{"formula": "K2Ba3Zn2Si3", "sg": "P2_1/c", "xc": "ML-r2SCAN", "effective mass of electrons [m0]": 1.12}
{"formula": "Ce2Sc4Bi3Au3O18", "sg": "Imm2", "case": "interstitial Bi", "xc": "ML-DD-RSH-CAM", "remark": "further charges may be stable", "E(0/1+) - E_VBM [eV]": 1.76}